# Predictions of a model fitted to DFT for possibly hypothetical materials (not first-principles results)

[ML-r2SCAN+rVV10 and r2SCAN] Gd2Tl3SiBr11 [I4mm, tetragonal]: E_b (hole polaron) = 78 meV